Zn$_{2}$TiSnSi$_{2}$O$_{10}$ (P$\bar{1}$)
functional: ML-r²SCAN+rVV10
bulk modulus: 145 GPa

Ti$_{2}$MoB$_{2}$(111) surface (P4/mbm)
functional: ML-BEEF-vdW, on RPBE's structures
energy of adsorption E$_{ad}$ of hydrogen at the BEEF-vdW level: -0.99 eV